Approximate values from a learned model for real and hypothetical materials.

With ML-r2SCAN+rVV10, we obtain for Sr₃Sc₂Co₂GeS₁₀ in Aea2, no. 41 (temperature: 300 K) a lattice thermal conductivity κl in the absence of isotopic disorder of 1.27 W/(m·K). With ML-r2SCAN+rVV10 with HSE06 band edges, we obtain for Fm-3m Pd(111) on R-3m CuAlO2(01-12) (remark: this method failed a lab check) an n-type SBH of 1.99 eV. Calculations on amorphous Zr1Te1.45N0.36 on 4H-SiC with ML-r2SCAN with hybrid band edges (remark: a learned potential made the glass; this method failed a lab check) yield a conduction band step from 4H-SiC to Zr₁Te₁.₄₅N₀.₃₆ of 0.20 eV. With ML-r2SCAN+rVV10, we obtain for F-43m LiAlSi(110)/P6₃/mmc WSe₂(0001) (remark: this method failed a lab check) a work of separation of 0.30 J/m². Calculations on O vacancy (Vac_O) diffusion in lanthanum tantalate (LaTaO₄) in C2/c, no. 15 (ion charge: -2, path: the easiest) with ML-r2SCAN on a learned potential's paths yield a diffusion energy barrier of 0.54 eV. With ML-r2SCAN+rVV10, we obtain for C₁₆H₂₂CuN₄O₁₀ in P-1, no. 2 a bulk modulus B of 19.9 GPa. With ML-r2SCAN meta-GGA, we obtain for a dilute Cu impurity in gallium (Ga) in Im-3m, no. 229 a heat of solution ΔH_sol from the pure element of 0.14 eV. Calculations on a Fd-3m LiZn(111) contact on Pnma SrCaGe(001) with ML-r2SCAN+rVV10 with HSE06 band edges (remark: this method failed a lab check) yield an n-type SBH of 0.55 eV.